Machine-learning estimates, not calculations

crystal; symmetry; case; functional; remark; result
cubic zinc sulfide; -; Cu–Mn complex (Cu_Zn–Mn_Zn); surrogate hybrid DFT (HSE06); shallow levels aren't counted; (0/+) charge transition level above the VBM 0.41 eV
zircon-type ZrSiO₄; -; Ba–Y complex (Ba_Zr–Y_Zr); ML-estimated hybrid DFT (HSE06); -; binding energy Eb (isolated defects minus complex) for neutral pair from neutral constituents 0.5 eV
C; Fd-3m; N on C's site next to interstitial Cr; estimated hybrid DFT (HSE06); -; binding energy Eb (isolated defects minus complex) for neutral pair from neutral constituents 3.58 eV
GeO2; P42/mnm; H migration by the interstitial mechanism, rutile, charge -1; estimated hybrid DFT (HSE06); -; migration barrier 0.71 eV
low quartz (silica); -; vacancy–K complex (Vac_Si–Kᵢ); estimated hybrid DFT (HSE06); shallow levels aren't counted; (3-/2-) charge transition level above the VBM 5.34 eV
gallium nitride (GaN); -; Mg–C complex (Mg_Ga–Cᵢ); surrogate hybrid DFT (HSE06); shallow levels aren't counted; (-/0) charge transition level above the VBM 2.41 eV
4H-silicon carbide; -; F–Cr complex (F_C–Crᵢ); surrogate hybrid DFT (HSE06); -; binding energy Eb (isolated defects minus complex) for (F_C-Crᵢ)⁺ from F_C⁺ + Crᵢ⁰ 1.97 eV
fluorite-type calcium fluoride; -; migration of the Y_Ca–Vac_Ca pair, singly negative; ML-estimated DFT (r2SCAN); -; migration barrier 2.83 eV